Rough figures, taken from calculations and perturbed at random

Calculations on F occupying one N site as a nearest neighbour of the Sc-on-Ga substitution in wurtzite GaN (P63mc) with approximate HSE06 yield a binding energy (positive if they attract) (between neutral defects) of 0.27 eV.

Calculations on Cr migration by the interstitial mechanism in BN (F-43m) (zinc-blende, charge 0) with approximate r2SCAN (remark: At the highest saddle the closed shell isn't the lowest electronic state) yield a diffusion barrier (in all three dimensions) of 4.17 eV.

Calculations on F on O's site next to a vacancy of O in HfZrO4 (Pc) (an ordered alloy) with approximate HSE06 yield a binding energy for E_F pinned at the host's own trapped hole's level of 0.18 eV.

Calculations on a nearest-neighbor pair of a vacancy on the Se site and a V_Se vacancy in 2H-WSe2 (P63/mmc) with approximate HSE06 yield an energy released by the reaction v_Se(-1) + v_Se(0) → v_Se–v_Se(-1) of 0.55 eV.

With approximate HSE06, we obtain for substitutional Ga on the As site paired with the Cu_Ga substitutional defect at nearest-neighbour distance in zinc-blende GaAs (remark: Cu_Ga–Ga_As can rearrange into a lower defect) a binding energy (positive if they attract) (Cu_Ga(-1) + Ga_As(+1) → Cu_Ga–Ga_As(0)) of 1.42 eV.

Calculations on interstitial N next to interstitial N in wurtzite AlN with approximate HSE06 yield a binding energy (positive if they attract) (N_i(-1) + N_i(0) → N_i–N_i(-1)) of 1.23 eV.

With approximate r2SCAN, we obtain for N on O moving with a neighbouring V_O carrying total charge -1 in MgO (rock-salt) a rate-limiting migration barrier (in all three dimensions) of 4.87 eV.

With approximate r2SCAN, we obtain for the +1 state of interstitial Ag in quartz-type GeO2 a migration barrier (along [0 0 1]) of 0.66 eV.

With approximate HSE06, we obtain for Li substituting for Be in the first coordination shell of one B atom in place of a host Be atom in wurtzite BeO (P63mc) a ε(0/-2) − E_V of 7.61 eV.

With approximate HSE06, we obtain for a Cu atom at an interstitial site beside Mg on the Si site in α-quartz SiO2 (remark: the host may rearrange around Mg_Si–Cu_i(-3); Mg_Si–Cu_i(-3) may not be converged; Mg_Si–Cu_i can rearrange into a lower defect; the host may rearrange around Cu_i(-1)) a charge-conserving binding energy for Mg_Si(-2) + Cu_i(-1) → Mg_Si–Cu_i(-3) of -0.34 eV.

With approximate HSE06, we obtain for a complex of indium replacing a tin atom and nitrogen in place of one oxygen atom in rutile SnO2 (remark: at or just beyond a band edge in HSE06) a -1/-2 ionization level above the VBM of 3.56 eV.

Calculations on a single Ni interstitial in the first coordination shell of a single Zn atom replacing Si in diamond cubic Si (Fd-3m) with approximate HSE06 (remark: at or just beyond a band edge in HSE06) yield a -1/-2 thermodynamic level below the CBM of 0.18 eV.

Calculations on a vacancy of Al next to a vacancy of O in rhombohedral LaAlO3 with approximate HSE06 yield a charge-neutral pair binding energy of 6.58 eV.

With approximate HSE06, we obtain for Sr on Zr's site next to Y on Zr's site in monoclinic ZrO2 (remark: the host may rearrange around Sr_Zr–Y_Zr(-1)) a transition level above valence band (-1/-3) of 1.36 eV.

With approximate HSE06, we obtain for a vacancy on the Hf sublattice and Nb on the Hf sublattice side by side in monoclinic HfO2 (remark: the host may rearrange around Nb_Hf–v_Hf(+1); Nb_Hf–v_Hf can rearrange into a lower defect; the host may rearrange around v_Hf(0)) an association energy for Nb_Hf(+1) + v_Hf(0) → Nb_Hf–v_Hf(+1) of 0.23 eV.

Calculations on the W_In substitutional defect adjacent to a single C atom replacing O in bixbyite In2O3 with approximate HSE06 (remark: C_O(+6) may not be converged; a level of C_O–W_In may be missing) yield a binding energy (Fermi level at mid-gap) of -3.55 eV.

With approximate HSE06, we obtain for a Ti_Hf substitution beside F on the O site in zircon-type HfSiO4 a ε(-1/-3) − E_V of 6.31 eV.

Calculations on a nearest-neighbor pair of interstitial H and a Zn vacancy in zinc-blende ZnSe with approximate HSE06 yield a fixed-charge binding energy (q = -1) of 1.74 eV.

With approximate HSE06, we obtain for the Ca_Ga-V_Ga complex in β-Ga2O3 (remark: Ca_Ga–v_Ga(-3) may not be converged; Ca_Ga–v_Ga can rearrange into a lower defect) a -1/-3 level, VBM-referenced of 2.19 eV.

Calculations on the Si vacancy in zinc-blende SiGe (F-43m) (an ordered alloy) with approximate HSE06 yield a transition level above valence band (+1/0) of -0.38 eV.

With approximate HSE06, we obtain for the Ca_Al-Y_Al pair in sapphire (Al2O3) a pair binding energy at total charge -1 of 0.22 eV.

Calculations on the Sc-on-Si substitution paired with the Be_Si substitutional defect at nearest-neighbour distance in 4H-SiC with approximate HSE06 (remark: Be_Si–Sc_Si can rearrange into a lower defect) yield a binding energy (positive if they attract) (Be_Si(-2) + Sc_Si(-1) → Be_Si–Sc_Si(-3)) of -1.13 eV.

With approximate HSE06, we obtain for a complex of the Li-on-Zn substitution and W at a site normally held by In at nearest-neighbour separation in InGaZnO4 (P2/m) (an ordered alloy) (remark: W_In(+3) may not be converged) a charge-conserving binding energy for Li_Zn(-1) + W_In(+3) → Li_Zn–W_In(+2) of 1.35 eV.

Calculations on a complex of substitutional phosphorus on the tellurium sublattice and phosphorus replacing a tellurium atom in zinc-blende CdTe (F-43m) with approximate HSE06 (remark: the host may rearrange around P_Te–P_Te(0)) yield a binding energy (positive if they attract) (between neutral defects) of 0.34 eV.

Calculations on interstitially diffusing Br carrying total charge -1 in garnet Y3Al5O12 with approximate r2SCAN (remark: In r2SCAN a form with the displaced host atom further from the guest, or the host further rearranged, lies up to 0.9 eV below the lowest compact form) yield a migration barrier (in all three dimensions) of 1.38 eV.

Calculations on Y on the Zr site beside an Al atom occupying a Si site in zircon, ZrSiO4 with approximate HSE06 yield a binding energy of the -2 complex of -0.5 eV.

With approximate r2SCAN, we obtain for F interstitial in fcc Pt an energy barrier for diffusion (excluding formation) (in all three dimensions) of 0.41 eV.

With approximate r2SCAN, we obtain for Cr interstitial in the 0 charge state in SnO (P4/nmm) (tetragonal, unpaired electrons: 2) (remark: At the lowest form or the saddle a carrier is only weakly bound, and spreads over much of the supercell; If the spin changes on the way, to 4 unpaired electrons, the barrier in r2SCAN in the smaller cell could be as low as 1.52 eV) a migration barrier (within the (0 0 1) plane) of 2.55 eV.